Within ML-r²SCAN, Au3La2Si (space group C2/m, #12) is found to have a plasma energy of 2.8 eV.
Within ML-r²SCAN, Cr6SbSi (space group Pm-3) is found to have a plasma energy of 2.3 eV.
MgSc6Zn5 (space group Cmmm, #65) was studied in ML-r²SCAN, where its plasma energy equals 3.4 eV.
Within ML-r2SCAN+rVV10, PdSn4 (space group P4/nbm) is found to have a plasma energy of 5.4 eV.